Q: What does ML-DFT-r2SCAN give for Rh₉Y₂B₆ (P6/mmm, no. 191)?
A: The Im ε_inter at ħω = 3 eV is 11.4.